# Surrogate-model predictions for known or invented materials (not first-principles results)

ML-r2SCAN+U and HSE06 run on MgMnF₆ in R3̄ finished: low-frequency dielectric constant = 5.2
ML-r2SCAN and r2SCAN+rVV10 run on Rb₂Te₂ in Pbam finished: low-frequency dielectric constant = 8
ML-DFT (r2SCAN) run on Ga₂BiB₂SbO₁₁ in Cmmm finished: low-frequency dielectric constant = 14
ML-DFT (r2SCAN) run on MgSnS₂ in Pnma finished: low-frequency dielectric constant = 16
ML-HSEsol run on Cs2CdZrS4 in Fddd finished: low-frequency dielectric constant = 8
ML-DFT (r2SCAN) run on CaNb₂O₄ in Pbcm finished: low-frequency dielectric constant = 12
ML-DFT (r2SCAN) run on KBe₂F₅ in C2 finished: low-frequency dielectric constant = 4.6
ML-r2SCAN and r2SCAN+rVV10 run on NaCaBr₃ in Pnma finished: low-frequency dielectric constant = 7
ML-r2SCAN and r2SCAN+rVV10 run on Ba₂Mg₃Zn₅Sn₁₀As₂₀ in Pbcn finished: low-frequency dielectric constant = 20
ML-r2SCAN and r2SCAN+rVV10 run on BaAg₂SnSe₂S₂ in C2 finished: low-frequency dielectric constant = 13
ML-DFT (LDA) run on CuZn₂(PO₄)₂ in I4cm finished: low-frequency dielectric constant = 6.3
ML-r2SCAN and r2SCAN+rVV10 run on Nb₅Te₃H₃Ir₂Se₁₁ in C2/m finished: low-frequency dielectric constant = 13
ML-DFT (r2SCAN) run on BaScSnWO₅N in Cm finished: low-frequency dielectric constant = 27
ML-r2SCAN and r2SCAN+rVV10 run on Ga2GeSbAs in Imm2 finished: low-frequency dielectric constant = 16
ML-DFT (r2SCAN) run on ZnH4C4O4 in C2/c finished: low-frequency dielectric constant = 3.9
ML-r2SCAN+U and HSE06 run on AgMgFeF₆ in P3̄1c finished: low-frequency dielectric constant = 6.3
ML-hybrid DFT (HSE06) run on CaHf(BO₃)₂ in Pmn2₁ finished: low-frequency dielectric constant = 11
ML-r2SCAN and r2SCAN+rVV10 run on CsLuBeTe₃ in Cmcm finished: low-frequency dielectric constant = 11
ML-DFT (r2SCAN) run on Ba₂Cu₂ZrS₅ in Pbca finished: low-frequency dielectric constant = 22
ML-r2SCAN+U and PBEsol+U run on Sr6MnCo3Si6O24 in Pc finished: low-frequency dielectric constant = 10
ML-r2SCAN and r2SCAN+rVV10 run on LiSn₂As₃ in Cc finished: low-frequency dielectric constant = 14
ML-r2SCAN+U and HSE06 run on FeNi₈Ag₈Rh₇F₄₈ in P1̄ finished: low-frequency dielectric constant = 5.9
ML-hybrid DFT (HSE06) run on Sn2GeO6 in P4222 finished: low-frequency dielectric constant = 11
ML-DFT (r2SCAN) run on BaLi₂O₄ in I4₁/a finished: low-frequency dielectric constant = 11
ML-r2SCAN0 run on Ba₃₅MgO₃₆ in P3m1 finished: low-frequency dielectric constant = 23
ML-r2SCAN and PBEsol+U run on Mn₂SiSe₄ olivine finished: low-frequency dielectric constant = 13
ML-DFT (r2SCAN) run on LiYSrWN₄ in I4̄ finished: low-frequency dielectric constant = 16
ML-DFT (r2SCAN) run on Sr2ZnTeO6 in Fm-3m finished: low-frequency dielectric constant = 19
ML-r2SCAN+U, with HSE06's ε∞ run on ZrSc₂Co₂SnO₁₀ in R3̄ finished: low-frequency dielectric constant = 17
ML-DFT (r2SCAN) run on LiBeAs in P4/nmm finished: low-frequency dielectric constant = 15
ML-r2SCAN+U and HSE06 run on YZnB₅O₁₀ in P2₁/c finished: low-frequency dielectric constant = 9
ML-DFT-PBEsol run on Ca₆N₃HI₂ in P3̄m1 finished: low-frequency dielectric constant = 15